Predictions of a model fitted to DFT for materials that may not exist (not calculations)

## amorphous Zn19.1In17Ge6.4O57.4
ML-r2SCAN+rVV10 results
remark: a learned potential made the glass
energy of formation ΔE_f: -1.69 eV/atom

## amorphous cobalt-zirconium-titanium-hafnium (64 at.% Co, 14 at.% Zr, 13 at.% Ti and 9 at.% Hf)
ML-DFT (r2SCAN) results
remark: a learned potential made the glass
energy of formation ΔE_f: -0.09 eV/atom

## amorphous Al64B25Hf11 oxide
ML-r2SCAN+rVV10 results
remark: a learned potential made the glass
energy of formation ΔE_f: -3.12 eV/atom

## amorphous La74Hf22Mo4 oxide
ML-r2SCAN+rVV10 results
remark: a learned potential made the glass
energy of formation ΔE_f: -3.66 eV/atom

## amorphous SiN:H (66 at.% Si, 20 at.% N and 14 at.% H, density 2.717 g/cm³)
ML-r2SCAN+rVV10 results
remark: a learned potential made the glass
energy of formation ΔE_f: -0.13 eV/atom

## amorphous Mg14.2Sr10.5In8.5W7.3O59.4
ML-r2SCAN+rVV10 results
remark: a learned potential made the glass
energy of formation ΔE_f: -2.60 eV/atom

## amorphous Si50H31N19 at 2.060 g/cm³
ML-r2SCAN+rVV10 results
remark: a learned potential made the glass
energy of formation ΔE_f: -0.23 eV/atom

## amorphous Si19.2Al9.4Hf6.3O65.1
ML-r2SCAN+rVV10 results
remark: a learned potential made the glass
energy of formation ΔE_f: -3.13 eV/atom

## amorphous W11.6La10.6Al8.3Sc2.6O66.9
ML-r2SCAN+rVV10 results
remark: a learned potential made the glass
energy of formation ΔE_f: -3.05 eV/atom

## amorphous Si29.1La6.1Zr3.1O38.3N23.5
ML-r2SCAN+rVV10 results
remark: a learned potential made the glass
energy of formation ΔE_f: -2.38 eV/atom

## amorphous K53Sn31B16 oxide
ML-r2SCAN+rVV10 results
remark: a learned potential made the glass
energy of formation ΔE_f: -2.02 eV/atom

## amorphous Si23Ge6.3Ti2.7Zr1.3O66.7
ML-r2SCAN+rVV10 results
remark: a learned potential made the glass
energy of formation ΔE_f: -2.78 eV/atom

## amorphous B47Al32Mo21 oxynitride with 50% N
ML-r2SCAN+rVV10 results
remark: a learned potential made the glass
energy of formation ΔE_f: -1.80 eV/atom

## amorphous arsenic-antimony-tellurium-sulfur (4 at.% As, 25 at.% Sb, 45 at.% Te and 26 at.% S)
ML-r2SCAN+rVV10 results
remark: a learned potential made the glass
energy of formation ΔE_f: -0.03 eV/atom

## amorphous Zr24.8Si3.9P3.9O67.3
ML-r2SCAN+rVV10 results
remark: a learned potential made the glass
energy of formation ΔE_f: -3.41 eV/atom

## amorphous Si23.5Zr5.6Ca4.2B1.8O65
ML-r2SCAN+rVV10 results
remark: a learned potential made the glass
energy of formation ΔE_f: -3.10 eV/atom